Crystal & Method & Remark & VBO (SrHfO$_{3}$ − BaSn$_{0.25}$Ti$_{0.75}$O$_{3}$) [eV] \\
\hline
SrHfO$_{3}$/BaSn$_{x}$Ti$_{1-x}$O$_{3}$ (x = 0.25) heterostructure, pseudomorphic on PrScO$_{3}$(001) & an ML model of a dielectric-dependent hybrid+SOC & this method failed a lab check & -0.5 \\